Surrogate-model predictions

We ran ML-predicted r2SCAN+rVV10 on hexagonal Tc (0001) on rhombohedral NaYS$_2$ (0001) (remark: this method failed a lab check: work of separation) and found that its W$_{sep}$ is 0.46 J m⁻².